Rough figures, taken from calculations and perturbed at random.

Q: What is the approximate DFT-HSE06 binding energy for p-type limit, E_F = E_v (positive means attraction) for a nearest-neighbor Sn(Ge)–Ga(Ge) pair in Ge (germanium)? A: about -0.1 eV.
If you need the binding energy for (V(N)–H(i))^{2+} formed from V(N)^{1+} + H(i)^{1+} (positive means attraction) for a nearest-neighbor H(i)–V(N) pair in AlN (aluminium nitride) (remark: the atom fills the vacancy), approximate DFT-r2SCAN gives about 1.32 eV.
Evaluating the binding energy for p-type limit, E_F = E_v (positive means attraction) for a nearest-neighbor P(Si)–Al(Si) pair in Si (elemental silicon) with approximate DFT-HSE06 gives 0.4 eV.
Modelling a nearest-neighbor H(i)–V(O) pair in rutile titanium(IV) oxide (P4_2/mnm, No. 136) (remark: sensitive to the host's soft mode; v_O–H_i(+3) may not be converged) with approximate DFT-r2SCAN, one finds that the binding energy for (V(O)–H(i))^{3+} formed from V(O)^{2+} + H(i)^{1+} (positive means attraction) is 0.5 eV.
Approximate PBE0 puts the binding energy for (V(O)–H(i))^{1+} formed from V(O)^{0} + H(i)^{1+} (positive means attraction) for a nearest-neighbor H(i)–V(O) pair in ZnO (zinc monoxide) (remark: the atom fills the vacancy) at 0.7 eV.
The binding energy for (Na(Ca)–Na(Ca))^{0} formed from Na(Ca)^{0} + Na(Ca)^{0} (positive means attraction) obtained with approximate DFT-r2SCAN for a nearest-neighbor Na(Ca)–Na(Ca) pair in fluorite calcium difluoride is 0.2 eV.
We report the approximate DFT-HSE06 binding energy for E_F = E_v + E_g/2 (positive means attraction) for a nearest-neighbor V(Si)–C(Si) pair in beta-trisilicon tetranitride (remark: the host may rearrange around C_Si–v_Si(-2); C_Si–v_Si can rearrange into a lower defect; v_Si can rearrange into a lower defect) as 1.4 eV.
The value we adopt for the approximate DFT-HSE06 binding energy for n-type limit, E_F = E_c (positive means attraction) of a nearest-neighbor V(Se)–Li(Zn) pair in ZnSe (zinc monoselenide) is about 0.64 eV.
In this work, the binding energy for (Mg(B)–O(N))^{0} formed from Mg(B)^{1-} + O(N)^{1+} (positive means attraction) for a nearest-neighbor O(N)–Mg(B) pair in zinc blende boron nitride at the approximate DFT-r2SCAN level is 2.16 eV.
For a nearest-neighbor H(i)–V(Hf) pair in monoclinic HfZrO4 (hafnium zirconate) (Pc, No. 7, an ordered alloy) (remark: v_Hf can rearrange into a lower defect), approximate DFT-HSE06 gives the binding energy for E_F = E_v + E_g/2 (positive means attraction) as about 2.22 eV.
The approximate DFT-r2SCAN number for the binding energy for (Al(Ga)–V(In))^{2-} formed from Al(Ga)^{0} + V(In)^{2-} (positive means attraction) of a nearest-neighbor V(In)–Al(Ga) pair in monoclinic InGaZnO4 (indium gallium zinc oxide) (P2/m, No. 10, an ordered alloy) (remark: Al_Ga–v_In(-2) can rearrange into a lower defect; Al_Ga–v_In can rearrange into a lower defect) is 0.35 eV.
Question: For N on O's site next to N on O's site in anatase TiO2 (I41/amd) (remark: N_O–N_O(+6) may not be converged; a level of N_O–N_O may be missing), what is the binding energy for (N(O)–N(O))^{6+} formed from N(O)^{2+} + N(O)^{4+} (positive means attraction) in approximate DFT-r2SCAN? Answer: about 3.05 eV.
With the approximate DFT-r2SCAN functional, the binding energy for (Al(Hf)–Y(Zr))^{0} formed from Al(Hf)^{0} + Y(Zr)^{0} (positive means attraction) for a nearest-neighbor Y(Zr)–Al(Hf) pair in monoclinic HfZrO4 (hafnium zirconate) (Pc, No. 7, an ordered alloy) (remark: the host may rearrange around Al_Hf–Y_Zr(0)) works out to about 0.59 eV.
